Estimated by a model fitted to DFT

Compound	Theory	W_sep [J/m²]
tetragonal Mo5Si3 (100)/hexagonal Ho (10-11) junction	ML-estimated r2SCAN+rVV10	3.48